Estimated by a model fitted to DFT

zinc-blende ZnS (No. 216), As_Zn-Kᵢ pair
functional: estimated HSE06
remark: shallow levels aren't counted
transition level below conduction band (+1/0): 1.71 eV